Machine-learning estimates (not first-principles results)

We ran ML-r2SCAN+rVV10 with HSE06 band edges on Si on Fe's site in K3Sr3FeSb2As2 (C2/m) (remark: further charges may be stable) and found that its (0/-1) CTL above the VBM is 0.91 eV.
We ran ML-r2SCAN+rVV10 with HSE06 band edges on Al (111)/1L-HfS2 (remark: this method failed a lab check) and found that its n-SBH is 0.28 eV.
When Ba3O2F2 (Cmc21) is calculated with ML-r2SCAN+rVV10, the elastic shear modulus is 16.1 GPa.
We ran ML-r2SCAN on a dilute Ag solute in chromium (Cr) (Fm-3m) and found that its impurity solution energy relative to its pure element is 1.81 eV.
We ran ML-r2SCAN on a neutral vacant magnesium site (Va(Mg)) in Sc9Mg3O2 (P-3m1) (magnesium chemical potential at its upper limit) and found that its formation energy E_f is 2.29 eV.
We ran ML-r2SCAN on V in Ni at 750 K and found that its grain-boundary segregation free energy ΔG_seg is -0.18 eV.
We ran ML-r2SCAN+U on SrCu24Ni7F48 (P-1) and found that its elastic shear modulus is 20.8 GPa.
When SrV2O5 (Pmmn) is calculated with ML-r2SCAN+U, the average electron effective mass is 4.8 m_0.
We ran ML-r2SCAN on Ti3Nb3Zn20Au8 (P4/mmm) and found that its elastic shear modulus is 45.1 GPa.
When two-layer NiGa2S4 is calculated with ML-r2SCAN+rVV10 (remark: this method failed a lab check), the ideal work of separation is 0.271 J m⁻².
When silicon on the gallium site (Si(Ga)) in CuGaSeS (I2_12_12_1) is calculated with ML-HSE06 (remark: further charges may be stable), the (+1/0) CTL above the VBM is 1.74 eV.
We ran ML-r2SCAN with HSE06 band edges on sodium on the calcium site (Na(Ca)) in K3Ca2BiO6 (C2/m) (remark: further charges may be stable) and found that its (0/-1) CTL above the VBM is 1.20 eV.
When the (114) face of Mn2BiTe (I4/mmm) is calculated with ML-r2SCAN+rVV10, the work function Φ is 4.33 eV.
When Sc4Si5O14(CO4) (Pm) is calculated with ML-r2SCANh, the formation energy per atom is -3.16 eV/atom.
We ran ML-r2SCAN on Mg3BeS4 (Pmn2_1) and found that its elastic shear modulus is 27.0 GPa.
When amorphous Hf85Al13Zn2 oxynitride with 45% N is calculated with ML-r2SCAN+rVV10 (remark: a learned potential made the glass), the ΔE_form is -2.71 eV/atom.